1. Na3As (Pna21): ML-r²SCAN compression modulus 21.3 GPa
2. amorphous Sb46Ge7Te47: ML-r²SCAN with HSE06's shift (remark: a learned potential made the glass; this method failed a lab check) predicted optical band gap E$_g$ from the Tauc plot 0.47 eV
3. silver zinc chloride (Ag$_2$ZnCl$_4$) (Fd$\bar{3}$m): ML-r²SCAN electronic contribution to the dielectric constant from r2SCAN 3.61
4. In$_{0.3125}$Al$_{0.3125}$Ga$_{0.375}$As–In$_x$Al$_{1-x}$As (x = 0.375) heterointerface, coherently strained to (110)-oriented GaAs$_{0.5625}$Sb$_{0.4375}$: ML-HSE06 + spin-orbit coupling (remark: this method failed a lab check) CBM of the second layer relative to the first layer 0.34 eV
5. Pt$_4$NiZn$_3$Ca$_8$N$_4$ (R3m): ML-r²SCAN formation energy per atom -0.85 eV/atom
6. lead zirconate titanate 50/50 (R3m), $\mathrm{H_{i}}$ defect: ML-HSE (remark: further charges may be stable) acceptor level (0/−) above E$_v$ 3.53 eV
7. VTc on top of a-SiO$_2$: ML-r²SCAN (remark: a learned potential made the glass; this method failed a lab check) effective work function 4.06 eV
8. aluminum indium bismuth telluride (Al$_6$InBiTe$_{12}$) (P2/c): ML-HSE predicted bandgap 1.47 eV